amorphous B/Zr-doped PbO (19 cation % B and 4 cation % Zr) by ML-r2SCAN with HSE06's shift (remark: a learned potential made the glass; this method failed a lab check) → predicted Tauc gap 2.90 eV
Pnnm OsAs2(010) on Pm-3m UO3(110), fit 2 by ML-r2SCAN+rVV10 (remark: this method failed a lab check) → work of separation 0.87 J/m²
Li2InTe(AsO4)3 (space group Cc) by ML-r2SCAN → mean lattice thermal conductivity with one isotope of each element at 300 K by the Boltzmann equation in r2SCAN 2.06 W/(m K)
Au5Al4 (space group Immm), (011) surface by ML-r2SCAN → adsorption energy of H by r2SCAN -0.24 eV
Ru₃Bi/a-ZrO₂ interface by ML-r2SCAN (remark: a learned potential made the glass) → unrelaxed work of separation 0.21 J/m²
P6/mmm YGa2(11-20) on P4mm PbTiO3(100) by ML-r2SCAN+rVV10 with HSE06 band edges (remark: this method failed a lab check) → electron barrier 0.32 eV
Hf₂Si on top of Ge(001) by ML-r2SCAN with HSE06 band edges (remark: this method failed a lab check) → electron barrier 0.49 eV
Y₄Hf₃O₁₂ (space group P1̄, No. 2) by ML-HSE06 → electronic permittivity 3.84
Gd₈Bi₇SbO₂₄ (space group P1̄, No. 2), (2 1 1̄)-oriented surface by ML-r2SCAN → surface energy 0.58 J/m²
BeHg₂CdSe₄ (space group P222, No. 16) by ML-r2SCAN and r2SCAN+rVV10 → electronic permittivity 8.5
Lu₂Pb₂O₇ (space group Imma, No. 74) by an ML model of a calculation of effective masses (r2SCAN on HSE06's structure, without spin-orbit coupling) → mean hole mass 1.83 mₑ
P63mc ZnO(10-10) on P63/mmc Mg(10-10) by ML-r2SCAN+rVV10 (remark: this method failed a lab check) → work of separation 2.20 J/m²
Al₅TlBi₄P₄ (space group P2, No. 3) by ML-r2SCAN+rVV10 → formation energy -0.27 eV per atom
KNaBeCl₄ (space group P2₁/m, No. 11) by ML-HSE06 → predicted band gap 6.90 eV
amorphous arsenic-selenium-sulfur (45 at.% As, 17 at.% Se and 38 at.% S) by ML-r2SCAN with HSE06's shift (remark: a learned potential made the glass; this method failed a lab check) → predicted Tauc gap 1.78 eV
CsLa₇Ni₈O₁₆(O₂)₈ (space group P1̄, No. 2) by ML-r2SCAN+U → formation energy -1.75 eV per atom
Bi₂(SeO₃)₂(SeO₄) (space group C2/c, No. 15), chromium substituting for bismuth (Cr_Bi) by an ML model of the study of a defect (r2SCAN, against HSE06's band edges) (remark: further charges may be stable) → defect's formation energy in mid-gap, under the growth that favours it 2.01 eV
P42/mnm GeO2(100) on Pnnm In4Te3(010) by ML-r2SCAN+rVV10 (remark: this method failed a lab check) → work of separation 0.31 J/m²
BaIr₂C (space group P4/mmm, No. 123), (1 1 0)-oriented surface by ML-r2SCAN → work function 2.74 eV
La₄MgScTe₃S₃ (space group I4̄2m, No. 121) by ML-r2SCAN → bulk modulus 65 GPa
Cu(100)/Cu₂MoS₄(001) [I4̄2m] interface by ML-r2SCAN+rVV10 (remark: this method failed a lab check) → work of separation 1.09 J/m²
amorphous B₁₅.₃Si₁₃.₈Sr₁₀.₂O₆₀.₇ by ML-r2SCAN+rVV10 (remark: a learned potential made the glass) → Young's modulus 51.6 GPa
amorphous (La₀.₅₁Y₀.₂₃Bi₀.₁₄Sc₀.₁₂)₂O₃ by ML-r2SCAN+rVV10 (remark: a learned potential made the glass) → formation energy -3.38 eV/atom
CsKTl₂Br₄ (space group P2/m, No. 10), (1 0 1̄)-oriented surface by ML-r2SCAN+rVV10 → ionization potential 5.62 eV